Properties predicted by machine learning for real and hypothetical materials.

formula; space group; functional; visible light transmission (VLT) through a 10 nm film [%]
orthorhombic ScCu₂Ge₂; Cmcm; ML-DFT (r2SCAN); 23